Surrogate-model predictions

| Compound | Method | Remark | Work of separation [J/m²] |
|---|---|---|---|
| yttrium(0001) on scheelite-structured calcium molybdate (112) | ML-r2SCAN+rVV10 | this method failed a lab check: a work of adhesion's change between two substrates | 2.96 |
| tetragonal barium hydride iodide (001) covered by tetragonal indium(110) | ML-r2SCAN+rVV10 | this method failed a lab check: work of separation | 0.26 |
| orthorhombic nickel diantimonide (101) covered by cubic YbIn(110) | ML-r2SCAN+rVV10 | - | 1.7 |
| rhombohedral MgB<sub>9</sub>N(0001) covered by rhombohedral barium orthovanadate (0001) | ML-r2SCAN+rVV10 | - | 0.78 |
| cubic magnesium selenide (100) covered by cubic niobium nitride (100) | ML-r2SCAN+rVV10 | this method failed a lab check: work of separation | 0.73 |
| tetragonal iron platinum (001) covered by cubic Co<sub>2</sub>MnSi(110) | ML-r2SCAN+rVV10 | - | 4.53 |
| orthorhombic La<sub>3</sub>TaO<sub>7</sub>(100) covered by cubic Nb<sub>3</sub>Pt(110) | ML-r2SCAN+rVV10 | this method failed a lab check: work of separation | 2.5 |
| cubic PtIn<sub>2</sub>(110) covered by orthorhombic BaPd(010) | ML-r2SCAN+rVV10 | - | 1.41 |
| cubic palladium diantimonide (110) covered by orthorhombic Nb<sub>2</sub>B<sub>3</sub>(010) | ML-r2SCAN+rVV10 | - | 3.28 |
| silica(100) (P4<sub>1</sub>2<sub>1</sub>2) covered by tetragonal niobium phosphide (001) | ML-r2SCAN+rVV10 | this method failed a lab check: work of separation | 2.94 |
| hexagonal lead iodide (0001) covered by tetragonal molybdenum monoboride (001) | ML-r2SCAN+rVV10 | this method failed a lab check: work of separation | 0.53 |
| niobium(110) on carbon(110) (diamond type) | ML-r2SCAN+rVV10 | this method failed its lab check | 5.67 |
| cubic cobalt aluminide (110) covered by hexagonal trititanium aluminide (0001) | ML-r2SCAN+rVV10 | - | 4.39 |
| cubic manganese sulfide (100) covered by tetragonal pentaniobium trisilicide (110) | ML-r2SCAN+rVV10 | this method failed a lab check: work of separation | 2.1 |
| hexagonal holmium(10-10) covered by hexagonal LaCu<sub>2</sub>(0001) | ML-r2SCAN+rVV10 | - | 2.93 |
| orthorhombic Ir<sub>3</sub>Si<sub>4</sub>(100) covered by tetragonal Gd<sub>2</sub>BiO<sub>2</sub>(103) | ML-r2SCAN+rVV10 | - | 1.79 |
| cubic SiC<sub>2</sub>N<sub>4</sub>(100) covered by tetragonal Na<sub>2</sub>HgO<sub>2</sub>(001) | ML-r2SCAN+rVV10 | - | 0.34 |
| Fm-3m Rb2O(111) on Pnma SrZrO3(010) | ML-r2SCAN+rVV10 | - | 1.35 |
| tetragonal Zr<sub>5</sub>Te<sub>4</sub>(100) covered by cubic LiGa(111) | ML-r2SCAN+rVV10 | - | 0.55 |
| calcium(111) on tugarinovite-structured molybdenum dioxide (100) | ML-r2SCAN+rVV10 | this method has passed no lab check, and failed one on pairs that react | 2.55 |
| orthorhombic calcium bromide (100) covered by hexagonal strontium(10-10) | ML-r2SCAN+rVV10 | this method failed a lab check: work of separation | 0.44 |
| indium(101) on B-terminated CuAl2-structured ditantalum boride (001) | ML-r2SCAN+rVV10 | this method has passed no lab check, and failed one on pairs that react | 2.11 |
| orthorhombic sodium magnesium fluoride (010) covered by rhombohedral calcium cyanamide (01-12) | ML-r2SCAN+rVV10 | - | 0.87 |
| tetragonal HfSiS(001) covered by cubic TbMg(100) | ML-r2SCAN+rVV10 | - | 1.89 |
| Pnma Sb2S3(100) on Pn-3m SiC2N4(110) | ML-r2SCAN+rVV10 | - | 0.17 |
| I41md TaP(101) on I41/amd CaCrO4(110) | ML-r2SCAN+rVV10 | this method failed a lab check: work of separation | 1.32 |
| trigonal V<sub>6</sub>C<sub>5</sub>(0001) covered by rhombohedral bismuth(0001) | ML-r2SCAN+rVV10 | - | 1.14 |
| tetragonal calcium molybdate (112) covered by hexagonal molybdenum phosphide (10-10) | ML-r2SCAN+rVV10 | this method failed a lab check: work of separation | 0.53 |
| rhombohedral chromium germanium telluride (0001) covered by cubic Mo<sub>3</sub>Ga(111) | ML-r2SCAN+rVV10 | this method failed a lab check: work of separation | 2.18 |
| tetragonal dihafnium silicide (001) covered by cubic HfRu(110) | ML-r2SCAN+rVV10 | - | 4.01 |
| hexagonal aluminum diboride (10-11) covered by cubic titanium carbide (100) | ML-r2SCAN+rVV10 | - | 2.51 |
| hexagonal AlTi<sub>4</sub>N<sub>3</sub>(0001) covered by orthorhombic Ru<sub>2</sub>Si(010) | ML-r2SCAN+rVV10 | - | 5.63 |